ML estimates for known or invented materials (not simulated directly).

Hf3VN (space group Pm-3m) | ML-r2SCAN | abs. cross section per particle volume (small sphere in water, 400–700 nm) 13.2 μm²/μm³
hexagonal CaPt<sub>5</sub> (space group No. 191) | ML-r2SCAN | abs. cross section per particle volume (small sphere in water, 400–700 nm) 15.7 μm²/μm³
orthorhombic SrRuSn<sub>2</sub> (space group No. 63) | ML-r2SCAN | abs. cross section per particle volume (small sphere in water, 400–700 nm) 17.6 μm²/μm³
Zr2Ta15Al9 (space group I4/mcm) | ML-r2SCAN | abs. cross section per particle volume (small sphere in water, 400–700 nm) 12.9 μm²/μm³
AuZn6Al2 (space group Immm) | ML-r2SCAN | abs. cross section per particle volume (small sphere in water, 400–700 nm) 12.3 μm²/μm³
rhombohedral Y<sub>2</sub>ThS (space group No. 166) | ML-r2SCAN | abs. cross section per particle volume (small sphere in water, 400–700 nm) 22.8 μm²/μm³
monoclinic HfAuBi<sub>3</sub> (space group No. 11) | ML-r2SCAN+rVV10 | abs. cross section per particle volume (small sphere in water, 400–700 nm) 11.9 μm²/μm³
CaPt4Zn2Al (space group R-3m) | ML-r2SCAN | abs. cross section per particle volume (small sphere in water, 400–700 nm) 22.4 μm²/μm³